Approximate values: calculated results with some random noise added.

Our approximate r²SCAN+rVV10 with HSE06 band edges estimate of the conduction-band offset (film minus the substrate) for cubic PbS (111)/rhombohedral Ga2O3 (0001) is -1.12 eV.
The entry for a bilayer with Bi2Se3 on top of WSe2 (remark: unreliable, as it has next to no gap) records the approximate r²SCAN+rVV10 with HSE06 band edges conduction-band offset (top layer minus the bottom layer) as about -2.41 eV.
Checked the approximate DFT-HSE06 pairing energy for neutral defects (> 0 is attractive) for the complex formed by N substituting for O and H at an interstitial site in theta-Al2O3 and got 5.15 eV.
Modelling vacancy-assisted diffusion of substitutional Pt on Au sites in Au with approximate DFT-r2SCAN, one finds that the E_b (solute–vacancy, positive = attractive) is about 0.03 eV.
We consider diffusion of interstitial Sb in ZnTe (charge state -1) (remark: The final single points moved r2SCAN's barrier by +0.14 eV, so it depends on the k-points, or on which electronic state a run finds), for which the approximate DFT-HSE06 3D migration barrier is about 1.0 eV.
For the LaSn3–Ge (111) interface (remark: this method failed its lab check), the approximate r²SCAN with HSE06 band edges p-type barrier height is 0.06 eV.
Turning to substitutional Sb on the Si site at the GaP/Si(001) interface (1.69 × 10¹⁴ atoms per square centimeter), the approximate DFT-HSE06 dopant segregation energy (interface minus Si bulk) amounts to 0.0 eV.
We report the approximate DFT-r2SCAN solute partitioning energy from silicon into Si0.5Ge0.5 for O in an interfacial interstitial site of the Si0.5Ge0.5/Si(111) heterostructure (1.95 × 10¹⁴ atoms per square centimeter) (remark: the alloy is an ordered stand-in) as about -0.34 eV.
As for the complex formed by an O vacancy and a Si vacancy in alpha-quartz SiO2 (remark: v_O–v_Si(-4) may not be converged; v_Si(-4) may not be converged), the pairing energy for V_O^{0} + V_Si^{-4} ⇌ (V_O-V_Si)^{-4} (> 0 is attractive) with approximate DFT-r2SCAN comes out at about 1.0 eV.
For reference, the approximate LDA (Quantum ESPRESSO, on a learned potential's structure, mesh ang: 48) average segregation energy per defect for a Σ = 5 (210) boundary in copper containing sulfur in interstitial void 1 is about -1.18 eV.
Applied to As for Si in plane 2 (site 4, with 1 Ti and 4 Si as neighbours) at a contact of amorphous Ti0.50Si0.50 on Si, sample 15, approximate HSE06 + spin-orbit coupling gives the ΔE_seg (bulk reference) as -0.68 eV.
For the complex formed by Sb substituting for Ge and H at an interstitial site in rutile GeO2 (P42/mnm, #136) (remark: at or just beyond a band edge in HSE06), we find the approximate PBE0 transition level (+2/0) above E_v to be 3.68 eV.
For a system consisting of crystalline Hf3WN4 on ZrO2 (remark: a learned potential made the glass), the approximate DFT-r2SCAN work of separation with slabs frozen at the interface geometry is 1.51 J m⁻².
Q: What is the approximate DFT-r2SCAN 3D migration barrier for vacancy-assisted diffusion of substitutional Y on B sites in zincblende BAs (F-43m, #216, charge state -3) (remark: In r2SCAN the search met a form with two or more host atoms on other elements' sites, 1.8 eV under the path's top)? A: about 3.52 eV.
